Ti5Hg2S2 [Cmce]
functional: ML-r²SCAN
interband ε2 (2 eV): 19.8

Sr2Ir [Fm-3m]
functional: ML-r²SCAN
interband ε2 (2 eV): 12.9

HfRhNi4 [C2/m]
functional: ML-r²SCAN
interband ε2 (2 eV): 23.8

Sr2CuSnO [P21/m]
functional: ML-r²SCAN
interband ε2 (2 eV): 8.7

ScSb2Al2 [I4/mmm]
functional: ML-r²SCAN
interband ε2 (2 eV): 24.6

BaGa2Sb4 [Cmmm]
functional: ML-r²SCAN
interband ε2 (2 eV): 19.3

Pa5TlAg3O15 [P4/mmm]
functional: ML-r²SCAN
interband ε2 (2 eV): 0.73

Lu15Co19Ni14 [R3m]
functional: ML-r²SCAN
interband ε2 (2 eV): 23.5